Estimates from a network trained on simulations for real and hypothetical materials (not calculations)

- Si0.84375Ge0.15625/Si0.8125Ge0.1875 interface, strained to Ge (001): ML-HSE06 + SOC estimated bandgap of the first layer 0.492 eV
- In0.25Al0.75As/GaP0.5Sb0.5 on In0.25Ga0.75As(001): ML-HSE06 + SOC estimated bandgap of the first layer 1.94 eV
- In0.125Ga0.875As0.625Sb0.375/In0.9375Ga0.0625P on In0.25Ga0.75As(001): ML-HSE06 + SOC estimated bandgap of the first layer 0.67 eV
- In0.4375Ga0.5625As0.1875P0.8125/MgS0.9375Se0.0625 interface, strained to GaAs0.34P0.66 (110): ML-HSE06 + SOC estimated bandgap of the first layer 1.57 eV
- Al0.875Ga0.125As/In0.5Al0.5As0.625P0.375 interface, strained to GaAs (001): ML-HSE06 + SOC estimated bandgap of the first layer 1.97 eV
- In0.3125Ga0.6875As0.6875Sb0.3125/AlAs0.9375Sb0.0625 interface, strained to InP (001): ML-HSE06 + SOC estimated bandgap of the first layer 0.473 eV
- In0.25Al0.75As0.1875P0.8125/CdSe interface, strained to GaAs (110): ML-HSE06 + SOC estimated bandgap of the first layer 2.10 eV
- GaP0.6875Sb0.3125/GaAs interface, strained to In0.75Al0.25As (001): ML-HSE06 + SOC estimated bandgap of the first layer 0.60 eV
- Cd0.0625Mg0.9375Se0.75Te0.25/AlP interface, strained to Zn0.125Cd0.875Se (001): ML-HSE06 + SOC estimated bandgap of the first layer 2.77 eV
- In0.625Ga0.375As/In0.875Ga0.125As0.125P0.875 interface, strained to GaSb (001): ML-HSE06 + SOC estimated bandgap of the first layer 0.243 eV
- Si0.3125Ge0.6875/Si0.75Ge0.15625Sn0.09375 interface, strained to Si0.5Ge0.5 (001): ML-HSE06 + SOC estimated bandgap of the first layer 0.89 eV
- Hg0.5Zn0.0625Cd0.4375Se0.4375Te0.5625/CdS0.1875Te0.8125 interface, strained to Hg0.6875Cd0.3125Se (001): ML-HSE06 + SOC estimated bandgap of the first layer 0.328 eV